Formula & Symmetry & Case & Functional & Electron affinity χ [eV] \\
\hline
Zr2TiIr3BiSb2 & I-4m2 & (001) surface, from the bulk band edges & ML-DFT-HSE06 & 3.19 \\
MgCN$_2$(11$\bar{2}$0) slab & R$\bar{3}$m & from the bulk band edges & ML-DFT-HSE06 & 0.98 \\